Machine-learning estimates, not calculations

When TiRe(100) on a Ta2AlC(0001) substrate is calculated with surrogate r2SCAN+rVV10, the work of separation (WoS) is 5.98 J/m².